Estimates from a network trained on simulations for known or invented materials:

Task: estimate the ML-r2SCAN meta-GGA result for AgBiOTe (P4/nmm) (remark: without LO-TO splitting).
Answer: highest Γ-point phonon frequency 371 cm^-1

Q: What does ML-r2SCAN+rVV10 give for C$_5$H$_5$BrN$_2$ (P2$_1$/c) (remark: without LO-TO splitting)?
A: The highest Γ-point phonon frequency is 3246 cm^-1.

Q: What does ML-r2SCAN+U give for Sr$_2$Sc$_3$Cr$_2$B$_3$O$_{14}$ (P$\bar{1}$) (remark: without LO-TO splitting)?
A: The highest Γ-point phonon frequency is 1242 cm^-1.

Q: What does ML-r2SCAN meta-GGA give for LaScO(NiO$_3$) (Pnma) (remark: without LO-TO splitting)?
A: The highest Γ-point phonon frequency is 688 cm^-1.

Q: What does ML-r2SCAN+U give for SrVPO$_6$ (P1) (remark: without LO-TO splitting)?
A: The highest Γ-point phonon frequency is 1086 cm^-1.

Q: What does ML-r2SCAN+U give for Ca$_2$AlWO$_6$ (calcium aluminum tungsten oxide) (P2$_1$/c) (remark: without LO-TO splitting)?
A: The highest Γ-point phonon frequency is 836 cm^-1.

Task: estimate the ML-r2SCAN meta-GGA result for KLi$_3$B$_4$O$_8$ (R$\bar{3}$) (remark: without LO-TO splitting).
Answer: highest Γ-point phonon frequency 1460 cm^-1

Task: estimate the ML-r2SCAN+rVV10 result for Ba$_7$Li$_2$MgSn$_{14}$Cl$_{46}$ (Pm) (remark: without LO-TO splitting).
Answer: highest Γ-point phonon frequency 342 cm^-1